Estimates, from a fitted model

# ML-estimated a-axis length [angstroms]; ML-estimated modulus of compression [GPa]
K0.3Rb0.7C10 [Im-3, cubic]: 6.57, 99
GdInNi [P63mc]: 7.33, 82
PrFe4Ge2 [P4_2/mnm, tetragonal]: 7.02, 111
Li4MgP2 [R-3m]: 4.430, 38.6
TbIO4 [I4_1/amd, tetragonal]: 7.42, 84
Fe1.39PRh0.61 [P-62m, hexagonal]: 7.24, 180
ErGa6Sn6 [P6/mmm]: 7.18, 59
RbNi3 [I-4m2, tetragonal]: 4.635, 54
CaNiH4Pt [P2_13, cubic]: 6.183, 72
MgSc2Ge2 [P4/mbm, tetragonal]: 7.09, 83
HoTiSn [P4/nmm, tetragonal]: 4.258, 77
Sb2Rh5 [P63cm]: 7.40, 190
Hf0.2Nb0.8S2 [P-3m1, trigonal]: 3.916, 55
Sc0.55Ti0.45Al3 [Pm-3m, cubic]: 4.065, 92
Nb0.53Mo1.47 [Im-3m, cubic]: 3.943, 235
Ba2ZnTeO6 [Fm-3m, cubic]: 8.29, 138